{"formula": "amorphous Ta16.4Nb8.2Pb6.9O68.5", "xc": "ML-r2SCAN+rVV10", "remark": "a learned potential made the glass", "ρ [g/cc]": 6.87}
{"formula": "amorphous Si56Y23Mo21 oxide", "xc": "ML-r2SCAN+rVV10", "remark": "a learned potential made the glass", "ρ [g/cc]": 3.64}
{"formula": "amorphous Zn27.7Ge8.9Sn6O57.4", "xc": "ML-r2SCAN+rVV10", "remark": "a learned potential made the glass", "ρ [g/cc]": 5.51}
{"formula": "amorphous WNiB (atomic ratio W:Ni:B = 84:2:14)", "xc": "ML-r²SCAN", "remark": "a learned potential made the glass", "ρ [g/cc]": 16.65}
{"formula": "amorphous Ba20.5Ti19.7O59.8", "xc": "ML-r2SCAN+rVV10", "remark": "a learned potential made the glass", "ρ [g/cc]": 4.66}
{"formula": "amorphous Sn23.6La8.1In3.5O64.7", "xc": "ML-r2SCAN+rVV10", "remark": "a learned potential made the glass", "ρ [g/cc]": 6.49}
{"formula": "amorphous Si27.6K5.6B2.6Na1.5O62.7", "xc": "ML-r2SCAN+rVV10", "remark": "a learned potential made the glass", "ρ [g/cc]": 2.21}
{"formula": "amorphous Si53Ti24B17Ge6 oxide", "xc": "ML-r2SCAN+rVV10", "remark": "a learned potential made the glass", "ρ [g/cc]": 2.53}
{"formula": "amorphous Ta22.8Pb6.1Bi3.2O67.9", "xc": "ML-r2SCAN+rVV10", "remark": "a learned potential made the glass", "ρ [g/cc]": 7.92}
{"formula": "amorphous Zr38Al37Y25 oxynitride with 40% N", "xc": "ML-r2SCAN+rVV10", "remark": "a learned potential made the glass", "ρ [g/cc]": 4.67}
{"formula": "amorphous Ta63La37 oxynitride with 68% N", "xc": "ML-r2SCAN+rVV10", "remark": "a learned potential made the glass", "ρ [g/cc]": 8.12}
{"formula": "amorphous Si84Al9Ge7 oxide", "xc": "ML-r2SCAN+rVV10", "remark": "a learned potential made the glass", "ρ [g/cc]": 2.35}
{"formula": "amorphous V88Nb12 oxide", "xc": "ML-r2SCAN+rVV10", "remark": "a learned potential made the glass", "ρ [g/cc]": 4.05}
{"formula": "amorphous Si41Hf38Co21 oxide", "xc": "ML-r2SCAN+rVV10", "remark": "a learned potential made the glass", "ρ [g/cc]": 5.53}
{"formula": "amorphous Al39Si39Sc22 oxide", "xc": "ML-r2SCAN+rVV10", "remark": "a learned potential made the glass", "ρ [g/cc]": 2.91}
{"formula": "amorphous Si–Mg–O–N (26 at.% Si, 14 at.% Mg, 48 at.% O and 12 at.% N)", "xc": "ML-r2SCAN+rVV10", "remark": "a learned potential made the glass", "ρ [g/cc]": 2.74}
{"formula": "amorphous Sn16.2In10.9Si8.1O64.9", "xc": "ML-r2SCAN+rVV10", "remark": "a learned potential made the glass", "ρ [g/cc]": 5.71}
{"formula": "amorphous Ga28.7Ba7.7Ca6.4O57.2", "xc": "ML-r2SCAN+rVV10", "remark": "a learned potential made the glass", "ρ [g/cc]": 4.83}
{"formula": "amorphous Co91Ta9 oxide", "xc": "ML-r2SCAN+rVV10", "remark": "a learned potential made the glass", "ρ [g/cc]": 6.13}
{"formula": "amorphous La69In21Zr10 oxide", "xc": "ML-r2SCAN+rVV10", "remark": "a learned potential made the glass", "ρ [g/cc]": 6.25}
{"formula": "amorphous SbBTe (atomic ratio Sb:B:Te = 72:14:14)", "xc": "ML-r2SCAN+rVV10", "remark": "a learned potential made the glass", "ρ [g/cc]": 5.83}
{"formula": "amorphous Co81Fe12B7", "xc": "ML-r²SCAN", "remark": "a learned potential made the glass", "ρ [g/cc]": 8.55}
{"formula": "amorphous Hf85Lu15 oxynitride with 25% N", "xc": "ML-r2SCAN+rVV10", "remark": "a learned potential made the glass", "ρ [g/cc]": 9.80}
{"formula": "amorphous CoNiBa (atomic ratio Co:Ni:Ba = 86:10:4)", "xc": "ML-r²SCAN", "remark": "a learned potential made the glass", "ρ [g/cc]": 8.40}
{"formula": "amorphous Ba28.9Ge11.1Ta2.6O57.4", "xc": "ML-r2SCAN+rVV10", "remark": "a learned potential made the glass", "ρ [g/cc]": 5.50}
{"formula": "amorphous Ta52Ge37Al11 oxide", "xc": "ML-r2SCAN+rVV10", "remark": "a learned potential made the glass", "ρ [g/cc]": 5.85}
{"formula": "amorphous Nb23.8Ti5.6O70.6", "xc": "ML-r2SCAN+rVV10", "remark": "a learned potential made the glass", "ρ [g/cc]": 4.18}
{"formula": "amorphous Zr16.8Zn11.7Al10.5O61", "xc": "ML-r2SCAN+rVV10", "remark": "a learned potential made the glass", "ρ [g/cc]": 4.92}
{"formula": "amorphous Ge16.1B10.2Si8.8O65", "xc": "ML-r2SCAN+rVV10", "remark": "a learned potential made the glass", "ρ [g/cc]": 2.86}
{"formula": "amorphous Si84Zr16 oxide", "xc": "ML-r2SCAN+rVV10", "remark": "a learned potential made the glass", "ρ [g/cc]": 2.62}
{"formula": "amorphous Te15.2Ta10.4Si6O68.4", "xc": "ML-r2SCAN+rVV10", "remark": "a learned potential made the glass", "ρ [g/cc]": 5.64}
{"formula": "amorphous CoMnNb (atomic ratio Co:Mn:Nb = 59:38:3)", "xc": "ML-r²SCAN", "remark": "a learned potential made the glass", "ρ [g/cc]": 7.79}